# Surrogate-model predictions (not calculations)

Calculations on MgCu2(100) on top of monoclinic Ga2O3(100) with ML-r2SCAN+rVV10 (remark: this method failed a lab check) yield a W_sep of 1.35 J m-2.